formula; symmetry; system; functional; result
tetragonal ZnGeSb₂; I4̄2d; at T = 300 K; ML-r²SCAN+rVV10; isotope-pure lattice thermal conductivity (LTC) 17.4 W/mK
monoclinic InZn₂CuTe₂Se₂; C2; temperature: 300; ML-r²SCAN+rVV10; isotopically pure average lattice thermal conductivity at 300 K (r2SCAN, BTE) 7.5 W/mK
LiCu5P2S8; Pm; temperature: 300; ML-r²SCAN+D4; isotopically pure average lattice thermal conductivity at 300 K (r2SCAN, BTE) 2.13 W/mK
hexagonal Mn₁₂TeWO₂₄; P6̄2m; at T = 300 K; ML-r2SCAN; isotope-pure lattice thermal conductivity (LTC) 5.7 W/mK
rhombohedral YBiTe₃; R3m; at T = 300 K; ML-r²SCAN+rVV10; isotope-pure lattice thermal conductivity (LTC) 2.29 W/mK
monoclinic Al₃InMgAs₄Se; Cm; temperature: 300; ML-r2SCAN; isotopically pure average lattice thermal conductivity at 300 K (r2SCAN, BTE) 16.7 W/mK
PbMnO(AgO3); Pnma; at 300 K; ML-r²SCAN+U; isotope-pure lattice thermal conductivity (LTC) 1.85 W/mK
monoclinic Cd₄SiSe₆; Cc; -; ML-r2SCAN; isotopically pure average lattice thermal conductivity at 300 K (r2SCAN, BTE) 1.09 W/mK
monoclinic Pt₅Ag₆Tl₄Mg₅Cl₂₀; P2/m; -; ML-r2SCAN; isotopically pure average lattice thermal conductivity at 300 K (r2SCAN, BTE) 0.43 W/mK
monoclinic Be₅Se₄S; P2₁/c; temperature: 300; ML-r2SCAN; isotopically pure average lattice thermal conductivity at 300 K (r2SCAN, BTE) 55 W/mK
Ba2WO2N2; P21; at 300 K; ML-r2SCAN; isotope-pure lattice thermal conductivity (LTC) 1.54 W/mK
tetragonal CdMgF₄; I4₁md; at T = 300 K; ML-r²SCAN+U; isotope-pure lattice thermal conductivity (LTC) 4.9 W/mK
triclinic Mg₃ErCsTe₄Se; P1̄; -; ML-r2SCAN; isotopically pure average lattice thermal conductivity at 300 K (r2SCAN, BTE) 0.81 W/mK
triclinic FeGeO₃; P1; at T = 300 K; ML-r²SCAN+U; isotope-pure lattice thermal conductivity (LTC) 9.1 W/mK
SrBaMgP2; Cmc21; at 300 K; ML-r²SCAN+rVV10; isotope-pure lattice thermal conductivity (LTC) 2.77 W/mK
cubic Mo₂MgS₄; F4̄3m; temperature: 300; ML-r2SCAN; isotopically pure average lattice thermal conductivity at 300 K (r2SCAN, BTE) 13.8 W/mK